Predictions of a model fitted to DFT for possibly hypothetical materials:

YGe3O6 (space group R-3), (11-20) surface / an ML model of the study of adsorption in HSE06 (starting from r2SCAN's structures) / ΔE_ads(NH3) at the HSE06 level: -1.0 eV
ZnFe2ZrN4 (space group Pmn21), (110) surface / an ML model of the study of adsorption in HSE06 (starting from r2SCAN's structures) / HSE06 adsorption energy of Cl: -0.6 eV
Cd2SnGeN4(010) surface (space group Pmn2_1) / an ML model of the study of adsorption in HSE06+D4 (starting from r2SCAN's structures) / energy of adsorption of CO from the D4-corrected HSE06 hybrid functional: -0.9 eV
AgZr2PN4(110) surface (space group Pmn2_1) / ML-RPBE / E_ads(H) from RPBE: -0.2 eV
ZrFeIr(121) surface (space group Imma) / an ML model of the study of adsorption in HSE06 (starting from r2SCAN's structures) / HSE06 adsorption energy of N: -1.8 eV
Ca3NbPd12(221) surface (space group P4/mmm) / ML-r2SCAN / ΔE_H* (r2SCAN): -0.9 eV
FeCo3Sn2(103) surface (space group P4/mmm) / ML-RPBE / E_ads(N) from RPBE: -0.4 eV
Zn2TeSe(112) surface (space group P-4m2) / ML-RPBE / E_ads(H) from RPBE: 1.6 eV
CoFeP2O7(1-34) surface (space group P1) / ML-r2SCAN / CO adsorption energy (r2SCAN): -0.8 eV
In2SnO5(101) surface (space group Pnnm) / ML-RPBE / E_ads(H) from RPBE: -0.4 eV
ZrNpNO(10-1) surface (space group Pm) / ML-r2SCAN / ΔE_H* (r2SCAN): -0.6 eV
PdTlPt(100) surface (space group Fmmm) / ML-RPBE / HCOO adsorption energy (RPBE): -0.4 eV